Surrogate-model predictions

wurtzite AlN, C_N-Sn_Al pair; ML-HSE06; binding energy, neutral complex from neutral partners: 4.42 eV
germanium, Sn atom occupying a Ge site paired with interstitial Cu; ML-estimated HSE06; complex binding energy with E_F at the conduction band's bottom: 0 eV
3C-SiC, nearest-neighbour pair of a vacancy on the Si sublattice and interstitial Mn; ML-predicted HSE06 (remark: shallow levels aren't counted); transition level for +2/+1 relative to the VBM: 0.63 eV
beta-Ga2O3, Zn on Ga's site next to interstitial F; ML-estimated HSE06; complex binding energy for total charge +1: 0.51 eV
B3 AlAs, Al at an interstitial site directly beside Lu at a site normally held by Al; estimated HSE06; binding energy of the neutral pair: 0.26 eV
alpha-SnO in P4/nmm, Mn on Sn's site next to Sr on Sn's site; ML-predicted HSE06 (remark: shallow levels aren't counted); (+1/0) level measured from the valence band maximum: 0.19 eV
h-BN, interstitial Li directly beside the N vacancy; ML-estimated HSE06; charge-conserving binding energy for v_N(-1) + Li_i(+1) → v_N–Li_i(0): 3.03 eV
cubic In2O3, F_O-Ga_O complex; estimated HSE06; pair binding energy (F_O(+1) + Ga_O(-1) → F_O–Ga_O(0)): 0.75 eV
wurtzite ZnO, Li atom occupying a Zn site beside substitutional Hf on the Zn sublattice; estimated HSE06; complex binding energy, Hf_Zn(+2) + Li_Zn(-1) → Hf_Zn–Li_Zn(+1): 1.11 eV
rutile SnO2, Fe_Sn substitution paired with a Si_Sn substitution; ML-predicted HSE06; pair binding energy (Fe_Sn(+1) + Si_Sn(0) → Fe_Sn–Si_Sn(+1)): 0.31 eV
silicon, F_i interstitial beside Hf at a Si site; ML-predicted HSE06 (remark: shallow levels aren't counted); E(+1/-1) − E_VBM: 0.79 eV
α-quartz SiO2 in P3221, copper atom at an interstitial site beside germanium replacing a silicon atom; ML-HSE06 (remark: shallow levels aren't counted); transition level above valence band (+2/+1): 1.32 eV